Approximate values from a learned model for materials that may not exist

compound; method; remark; result
GaAsP (18.75% P)/In0.3125Al0.1875Ga0.5As0.5Sb0.5 heterojunction on a (001) In0.125Ga0.875As substrate; ML-HSE06 with spin–orbit coupling; this method failed a lab check; band offset VBM(GaAs0.8125P0.1875) − VBM(In0.3125Al0.1875Ga0.5As0.5Sb0.5) -0.63 eV
In0.8125Al0.1875As0.4375P0.5625/AlGaSb (25% Al) heterojunction on a (001) AlAs0.6875Sb0.3125 substrate; ML-HSE06 with spin–orbit coupling; this method failed a lab check; band offset VBM(In0.8125Al0.1875As0.4375P0.5625) − VBM(Al0.25Ga0.75Sb) -1.09 eV